{"formula": "Cs₃KAg₂As₂", "sg": "#6", "xc": "ML-r2SCAN+rVV10", "ρ [g/cm³]": 4.8}
{"formula": "Fm-3m Pt(111) on P63/mcm Hf5Al3N(10-10)", "xc": "ML-r2SCAN+rVV10", "V_CPD [eV]": 1.1}
{"formula": "Au₂BiP", "sg": "#122", "xc": "ML-r2SCAN+rVV10", "net magnetic moment μ [μB/atom]": 0.00}
{"formula": "Li5Be2Mo8Si12B2N32", "sg": "C2/m", "xc": "ML-r2SCAN+rVV10", "spin polarization at the Fermi level [%]": -4}
{"formula": "CuAu(101)–α-MoB-structured MoB(110) interface", "xc": "ML-r2SCAN+rVV10", "remark": "this method failed a lab check", "work of adhesion W_ad (at most 2γ_metal) [J/m²]": 2.8}
{"formula": "AuSnSe₂", "sg": "#166", "xc": "ML-r2SCAN+rVV10", "net magnetic moment μ [μB/atom]": 0.00}
{"formula": "Ag₂Ir₂GaSn₃", "sg": "#8", "xc": "ML-r2SCAN", "stiffness matrix element C66 [GPa]": 42}
{"formula": "F-43m AlAs(110) on Pnma CaMnO3(010)", "xc": "ML-r2SCAN+rVV10 with HSE06 band edges", "conduction band lineup (AlAs measured from CaMnO₃) [eV]": 1.6}